Estimates, from a fitted model

Columns: ML-estimated bandgap [electronvolts]; ML-estimated Debye θ [kelvin]; ML-estimated enthalpy of formation from the elements [eV/atom]; ML-estimated bulk modulus [GPa]; ML-estimated linear expansion coefficient [10⁻⁶/K]
VAg3Se4 = 1.06 150 -0.34 23.9 14
BeCsBF6 = 10.08 240 -3.33 17.0 28
Hf0.9Cu0.1Br = 0.99 180 -1.16 44.6 17
ScH4NCl4 = 5.14 250 -1.32 13.3 26
Sr2TaPO6 = 4.07 370 -3.12 97 11
CdGa4P4Se = 2.16 350 -0.56 79 5.7
SrLa4Si4Te15 = 1.08 180 -1.00 32.3 14
LiCaAl0.95Rh0.05F6 = 6.89 510 -3.80 69 14
I6K2Se = 1.32 110 -0.69 14.0 42
Ba2InGaSe5 (space group Pbca) = 2.27 200 -1.47 38.4 13
K2SrGeS4 = 3.76 240 -1.46 26.8 25
Ag1.7Cu0.3GeTe3 = 0.22 150 -0.10 38.6 12
GdBiO3 = 3.13 280 -2.51 86 11
Ca0.5Ba0.5Se = 3.58 250 -2.31 44.6 15
HoTl0.97Na0.03Mo2O8 = 3.23 280 -2.34 72 11
Al0.11Ga0.89P = 2.28 440 -0.54 86 5.1
Bi2Pd2.97Hg0.03PtO8 = 1.04 290 -0.91 150 9
SnGa2Se4 = 1.84 210 -0.63 30.1 13
S0.9O0.1 = 2.67 190 -0.16 9.5 28
In3Sb6C2Se12Cl9 = 2.04 160 -0.49 20.0 22
Ti0.985As0.015O2 = 3.21 730 -3.25 207 7.1
KTlBr4 = 2.48 110 -1.06 11.9 37
Tb4Se3O4 = 1.82 280 -3.06 93 11
Zn0.3Cd0.7Se (space group F-43m, cubic) = 1.89 200 -0.74 55 5.5